## In0.1875Ga0.8125As/AlAs0.75Sb0.25 heterostructure, strained to InAs0.6875P0.3125 (001)
ML-HSE06+SOC results
estimated energy gap of AlAs0.75Sb0.25: 1.31 eV

## In0.0625Al0.9375As0.1875Sb0.8125/GaSb heterostructure, strained to AlP0.4375Sb0.5625 (001)
ML-HSE06+SOC results
estimated energy gap of GaSb: 0.66 eV

## In0.1875Ga0.8125As0.75P0.25/Al0.5Ga0.5As on GaAs(001)
ML-HSE06+SOC results
estimated energy gap of Al0.5Ga0.5As: 1.96 eV

## In0.25Ga0.75As0.1875Sb0.8125/MgTe heterostructure, strained to InAs (001)
ML-HSE06+SOC results
estimated energy gap of MgTe: 2.70 eV